Machine-learning estimates, not calculations

Calculations on Sn interstitial migration in zinc-blende ZnTe (F-43m) (1+ charge state) with ML-estimated r2SCAN yield a migration barrier of 0.87 eV.
Calculations on In interstitial migration in tetragonal SnO (P4/nmm) (3+ charge state) with estimated r2SCAN yield a migration barrier of 0.77 eV.
Calculations on O-vacancy-assisted migration of O-site Te in bixbyite Y2O3 (Ia-3) (2+ charge state) with surrogate r2SCAN yield a migration barrier of 2.44 eV.
Calculations on Ta interstitial migration in tetragonal ZrO2 (P42/nmc) (5+ charge state) with ML-estimated HSE06 yield a migration barrier of 3 eV.
With estimated r2SCAN, we obtain for In interstitial migration in rutile GeO2 (P42/mnm) (1+ charge state) a migration barrier of 0.58 eV.
With surrogate r2SCAN, we obtain for O-vacancy-assisted migration of O-site I in rock-salt MgO (Fm-3m) (3+ charge state) a migration barrier of 3.06 eV.
With surrogate r2SCAN, we obtain for O-vacancy-assisted migration of O-site Te in garnet Y3Al5O12 (Ia-3d) (neutral charge state) a migration barrier of 3.86 eV.
Calculations on Cu interstitial migration in θ-Al2O3 (C2/m) (2+ charge state) with ML-estimated r2SCAN yield a migration barrier of 0.35 eV.
Calculations on C migration by the interstitial mechanism in Si3N4 (P63/m) (β-phase, charge 0) with estimated r2SCAN yield a migration barrier of 1.1 eV.
Calculations on Sb migration by the vacancy mechanism in Ni (Fm-3m) (fcc, on Ni's site, paired with a vacancy of Ni) with ML-r2SCAN yield a migration barrier of 1.33 eV.
With surrogate HSE06, we obtain for Br interstitial migration in diamond-cubic Si (Fd-3m) (1- charge state) a migration barrier of 1.13 eV.
With ML-r2SCAN, we obtain for N migration by the interstitial mechanism in ZrSiO4 (I41/amd) (zircon-type, charge -1) a migration barrier of 1.29 eV.
Calculations on C-vacancy-assisted migration of C-site Ni in 4H-SiC (P63mc) (2+ charge state) with ML-HSE06 yield a migration barrier of 5.02 eV.
With ML-r2SCAN, we obtain for W interstitial migration in orthorhombic Si2N2O (Cmc21) (3+ charge state) a migration barrier of 1.12 eV.
Calculations on O-vacancy-assisted migration of O-site Te in zircon-type HfSiO4 (I41/amd) (2- charge state) with estimated r2SCAN yield a migration barrier of 4.52 eV.
With ML-r2SCAN, we obtain for Ge interstitial migration in rutile SnO2 (P42/mnm) (4+ charge state) a migration barrier of 0.54 eV.
Calculations on Y migration by the vacancy mechanism in HfO2 (P21/c) (monoclinic, on Hf's site, paired with a vacancy of Hf, charge -5) with estimated r2SCAN yield a migration barrier of 2.88 eV.